Estimates for ideal, clean interfaces

| crystal | method | remark | work of separation [J/m²] |
|---|---|---|---|
| R-3m RbTbS2(10-14) on R-3m KPrS2(10-14) | ML-r²SCAN+rVV10 | - | 1.05 |
| hexagonal Ru(0001)/hcp Lu(0001) | ML-r²SCAN+rVV10 | - | 4.31 |
| hexagonal Nb₃Se₄(11-20)/fcc Ni(100) | ML-r²SCAN+rVV10 | - | 1.98 |
| C15 YRh₂(111)/cubic VH₂(111) | ML-r²SCAN+rVV10 | - | 2.64 |
| cubic NbO(100)/orthorhombic Ba₃P₄(100) | ML-r²SCAN+rVV10 | this method failed a lab check: work of separation | 2.83 |
| fcc Al(111)/MAX-phase Zr₂InN(0001) | ML-r²SCAN+rVV10 | - | 3.48 |
| tetragonal BaNb₄O₆(001)/C15 YRh₂(100) | ML-r²SCAN+rVV10 | - | 2.13 |
| Ce(111) on KCl(110) (rock salt structure) | ML-r²SCAN+rVV10 | this method failed a lab check: a work of adhesion's change between two substrates | 0.6 |
| WC-type MoP(10-10)/rhombohedral NaRhO₂(10-14) | ML-r²SCAN+rVV10 | this method failed a lab check: work of separation | 1.69 |
| La(111) deposited on Ni₂B(112) | ML-r²SCAN+rVV10 | this method has passed no lab check, and failed one on pairs that react | 3.6 |
| cubic Ba₃SnO(110)/tetragonal CuInS₂(110) | ML-r²SCAN+rVV10 | this method failed a lab check: work of separation | 1.36 |
| matlockite-type PbBrF(001)/rhombohedral KErTe₂(10-11) | ML-r²SCAN+rVV10 | - | 0.24 |